| Crystal | Space group | Theory | Remark | Highest phonon wavenumber at q = 0 (without LO–TO splitting) [cm-1] |
|---|---|---|---|---|
| GeSiSe3 | C2/m | ML-r²SCAN+rVV10 | without LO-TO splitting | 470 |
| BaSrTaBO6 | P1 | ML-r²SCAN | without LO-TO splitting | 1190 |
| Ba3W2O9 | Ima2 | ML-r²SCAN | without LO-TO splitting | 889 |
| HfSi2N4 | P4/mbm | ML-r²SCAN | without LO-TO splitting | 1072 |
| La3P | Pnma | ML-r²SCAN | without LO-TO splitting | 201 |
| Rb3Cr2Br9 | P63/mmc | ML-r²SCAN+U+rVV10 | without LO-TO splitting | 294 |
| YTi6CoB2O14 | C2 | ML-r²SCAN+U | without LO-TO splitting | 1119 |
| LiSr2BiSe | P21/m | ML-r²SCAN | without LO-TO splitting | 343 |